Approximate values: calculated results with some random noise added.

In the case of an In<sub>0.4375</sub>Al<sub>0.5625</sub>As<sub>0.75</sub>Sb<sub>0.25</sub>/In<sub>0.375</sub>Al<sub>0.3125</sub>Ga<sub>0.3125</sub>As heterostructure, (110) orientation, at the in-plane lattice constant of AlP<sub>0.375</sub>Sb<sub>0.625</sub>, the valence band offset of In<sub>0.4375</sub>Al<sub>0.5625</sub>As<sub>0.75</sub>Sb<sub>0.25</sub> with respect to In<sub>0.375</sub>Al<sub>0.3125</sub>Ga<sub>0.3125</sub>As from approximate HSE06 + spin-orbit coupling is 0.19 eV.
The value we adopt for the approximate HSE06 + spin-orbit coupling valence band offset of In<sub>0.5</sub>Ga<sub>0.5</sub>As with respect to Al<sub>0.0625</sub>Ga<sub>0.9375</sub>As<sub>0.5625</sub>Sb<sub>0.4375</sub> of an In<sub>0.5</sub>Ga<sub>0.5</sub>As/Al<sub>0.0625</sub>Ga<sub>0.9375</sub>As<sub>0.5625</sub>Sb<sub>0.4375</sub> heterostructure, (001) orientation, at the in-plane lattice constant of InP is about -0.49 eV.
The valence band offset of In<sub>0.6875</sub>Al<sub>0.3125</sub>P with respect to In<sub>0.25</sub>Ga<sub>0.75</sub>As obtained with approximate HSE06 + spin-orbit coupling for an In<sub>0.6875</sub>Al<sub>0.3125</sub>P/In<sub>0.25</sub>Ga<sub>0.75</sub>As heterostructure, (001) orientation, at the in-plane lattice constant of GaAs is -0.7 eV.
Next is In0.0625Ga0.9375As0.5625Sb0.4375/Al0.4375Ga0.5625As0.25Sb0.75 on InP(001), where approximate HSE06 + spin-orbit coupling puts the valence band offset of In<sub>0.0625</sub>Ga<sub>0.9375</sub>As<sub>0.5625</sub>Sb<sub>0.4375</sub> with respect to Al<sub>0.4375</sub>Ga<sub>0.5625</sub>As<sub>0.25</sub>Sb<sub>0.75</sub> at -0.10 eV.
Here the valence band offset of BiAl<sub>0.5</sub>Sc<sub>0.5</sub>O<sub>3</sub> with respect to LaGaO<sub>3</sub> for BiSc0.5Al0.5O3/LaGaO3 on a (001) SrTiO3 substrate is given by approximate dielectric-dependent hybrid + spin-orbit coupling as about 1.42 eV.
Our approximate HSE06 + spin-orbit coupling estimate of the valence band offset of Al<sub>0.125</sub>Ga<sub>0.875</sub>As with respect to GaAs<sub>0.875</sub>Sb<sub>0.125</sub> for an Al<sub>0.125</sub>Ga<sub>0.875</sub>As/GaAs<sub>0.875</sub>Sb<sub>0.125</sub> heterostructure, (001) orientation, at the in-plane lattice constant of GaAs<sub>0.875</sub>Sb<sub>0.125</sub> is about 0.02 eV.
Entry for Al0.0625Ga0.9375P0.875Sb0.125/GaAs on GaAs(110): approximate HSE06 + spin-orbit coupling valence band offset of Al<sub>0.0625</sub>Ga<sub>0.9375</sub>P<sub>0.875</sub>Sb<sub>0.125</sub> with respect to GaAs = -0.1 eV.
Approximate HSE06 + spin-orbit coupling valence band offset of In<sub>0.8125</sub>Al<sub>0.1875</sub>Sb with respect to In<sub>0.625</sub>Al<sub>0.375</sub>Sb for an In<sub>0.8125</sub>Al<sub>0.1875</sub>Sb/In<sub>0.625</sub>Al<sub>0.375</sub>Sb heterostructure, (001) orientation, at the in-plane lattice constant of In<sub>0.8125</sub>Al<sub>0.1875</sub>Sb: about 0.15 eV.
